Machine-learning estimates, not calculations

- monoclinic HfO2 in P21/c, Y-on-Hf substitution directly beside the Be interstitial: estimated HSE06 (remark: shallow levels aren't counted) ε(+1/-1) referenced to the valence band edge 4.58 eV